Values estimated by a neural network for materials that may not exist (not first-principles results)

| Formula | Method | Remark | Work of separation W_sep [J/m²] |
|---|---|---|---|
| MoN-terminated MoN (112̄0) (δ-MoN type)/Tl (0001) interface | ML-r²SCAN+rVV10 | this method failed a lab check | 1.62 |
| Ag(001) on RhSi(001) (FeSi structure) | ML-r²SCAN+rVV10 | this method failed a lab check | 2.09 |
| ZrSi (210) (FeB type)/Ce (001) interface | ML-r²SCAN+rVV10 | this method failed a lab check | 2.62 |
| B₂O₃ (011̄1) (trigonal boria type)/W (110) interface | ML-r²SCAN+rVV10 | this method failed a lab check | 0.69 |
| CeO₂ (110) (fluorite type)/Al₃Sc (111) interface | ML-r²SCAN+rVV10 | this method failed a lab check | 2.08 |
| TeO₂ (101) (paratellurite type)/Ru (0001) interface | ML-r²SCAN+rVV10 | this method failed a lab check | 1.49 |
| MoC (101̄0) (tungsten carbide type)/Nb (110) interface | ML-r²SCAN+rVV10 | this method failed a lab check | 5.82 |
| HfC (110) (rock salt type)/Y (0001) interface | ML-r²SCAN+rVV10 | this method failed a lab check | 4.27 |
| Ta-terminated Ta₂N (101̄1) (ε-Fe2N type)/Pt (001) interface | ML-r²SCAN+rVV10 | this method failed a lab check | 5.95 |
| Hf-terminated SrHfO₃ (010) (orthorhombic perovskite type)/La (001) interface | ML-r²SCAN+rVV10 | this method failed a lab check | 1.85 |
| ZrN (001) (rock salt type)/Pt (111) interface | ML-r²SCAN+rVV10 | this method failed a lab check | 3.94 |
| Ti-terminated Ti₂AlN (0001) (211 MAX type)/Al (111) interface | ML-r²SCAN+rVV10 | this method failed a lab check | 3.97 |
| SiO₂ (111) (α-cristobalite structure)/Cd (0001) interface | ML-r²SCAN+rVV10 | this method failed a lab check | 0.45 |
| Al-terminated Ta₂AlC (0001) (211 MAX type)/Ni (001) interface | ML-r²SCAN+rVV10 | this method failed a lab check | 4.75 |
| C-terminated W₂C (110) (ζ-Fe2N type)/Pt (111) interface | ML-r²SCAN+rVV10 | this method failed a lab check | 3.67 |
| ZrO₂ (1̄11) (baddeleyite structure)/TiN (001) interface | ML-r²SCAN+rVV10 | this method failed a lab check | 1.24 |
| Sn-terminated Ti₂SnC (0001) (211 MAX type)/Ga (010) interface | ML-r²SCAN+rVV10 | this method failed a lab check | 1.66 |
| CuPd(110) on AlN(11−20) (wurtzite structure) | ML-r²SCAN+rVV10 | this method failed a lab check | 2.12 |
| Ru-terminated RuSi (111) (caesium chloride type)/Pt (111) interface | ML-r²SCAN+rVV10 | this method failed a lab check | 3.97 |
| Ti₅Si₃ (101̄0) (Mn5Si3 type)/Rh (111) interface | ML-r²SCAN+rVV10 | this method failed a lab check | 5.35 |
| HfC (110) (rock salt type)/CuAu (101) interface | ML-r²SCAN+rVV10 | this method failed a lab check | 3.28 |
| In(101) on TaC(001) (rock salt structure) | ML-r²SCAN+rVV10 | this method failed a lab check | 1.26 |
| Zr-terminated ZrB₂ (0001) (aluminium diboride type)/Pt (111) interface | ML-r²SCAN+rVV10 | this method failed a lab check | 5.99 |
| PtSi (011) (MnP type)/Zr (0001) interface | ML-r²SCAN+rVV10 | this method failed a lab check | 3.84 |